Machine-learning estimates, not calculations

1. Fm3̄m Pt(111) on P3̄m1 Co₂AlSi₂(0001): ML-estimated r2SCAN+rVV10 W_sep 4.39 J/m²
2. Ag(001) on top of ReO₃(110): ML-estimated r2SCAN+rVV10 (remark: this method has passed no lab check, and failed one on pairs that react) W_sep 0.77 J/m²
3. P6/mmm SrPd₅(101̄0) on P6̄2m TaN(101̄0): ML-estimated r2SCAN+rVV10 W_sep 4.25 J/m²
4. P4/mmm TaRu(110) on I4/mmm Gd₂BiO₂(103): ML-estimated r2SCAN+rVV10 W_sep 2.58 J/m²
5. Cmcm ScGe₂(010) on Fm3̄m Au(110): ML-estimated r2SCAN+rVV10 W_sep 2.62 J/m²
6. Sb(0001) on MoO2(100) (tugarinovite structure): ML-estimated r2SCAN+rVV10 (remark: this method has passed no lab check, and failed one on pairs that react) W_sep 0.52 J/m²
7. I4/mcm Ta2B(101) on Fm-3m Au(111): ML-estimated r2SCAN+rVV10 W_sep 3.6 J/m²
8. Pm3̄m TiRe(100) on Pm3̄m NbO(100): ML-estimated r2SCAN+rVV10 W_sep 7.01 J/m²